Q: What does ML-r2SCAN give for the (105) surface of Pr2Ga2Sn in Immm?
A: The surface energy γ is 0.89 J m⁻².

Q: What does ML-r2SCAN+rVV10 give for Li2 Pu1 Sc1 Se4 in No. 10?
A: The bulk modulus is 48.2 GPa.

Task: estimate the ML-r2SCAN+rVV10 result for rhombohedral ZnSnF6(11-20) with a hexagonal Mg(0001) overlayer (remark: this method failed a lab check).
Answer: work per unit area to separate the interface into two free surfaces 2.85 J m⁻²

Q: What does ML-r2SCAN with hybrid band edges give for a-GaO1.29N0.14/4H-SiC (remark: a learned potential made the glass; this method failed a lab check)?
A: The CBO (barrier for electrons) is -1.13 eV.

Task: estimate the ML-r2SCAN+rVV10 result for a (210)-oriented surface of Sb3 Ti2 Tl1 in No. 115.
Answer: surface energy γ 0.84 J m⁻²

Q: What does ML-r2SCAN give for Mn8Nb2FePt30 in Cmmm?
A: The bulk modulus is 233 GPa.

Task: estimate the ML-r2SCAN result for a (10-11)-oriented surface of Ag6 Ca1 Sr2 in No. 191.
Answer: surface energy γ 0.68 J m⁻²

Q: What does ML-r2SCAN on a learned potential's paths give for Zn migration by the vacancy mechanism in ZnWS4 in P2/c (charge: 2, path: the easiest)?
A: The migration energy is 0.92 eV.